Estimates for ideal, clean interfaces

[ML-predicted r2SCAN+rVV10] F-43m GaN(110) on P42/ncm AuI(001): work of interfacial separation = 0.3 J/m²